Within ML-r2SCAN+rVV10 with HSE06 band edges, the In2Ge2O7(111)/Ga2AsP(100) [zincblende (110)] heterointerface, lattice match 3 is found to have a valence offset (film less substrate) of -3.14 eV.
RaMg3Ti4O12 [I4mm] was studied in ML-r2SCANh, where its electronic permittivity equals 4.49.
an amorphous SiO2/HfO2 gate stack with 75% Th–25% Nb oxide dipole layer was studied in ML-DFT (r2SCAN) (remark: a learned potential made the glass; this method failed a lab check; the HfO2 is largely crystalline), where its threshold shift equals -0.289 V.
Within ML-DFT (r2SCAN), Fe7Ag3B4Pt2 (201) [P4/mmm] is found to have a work function of 4.66 eV.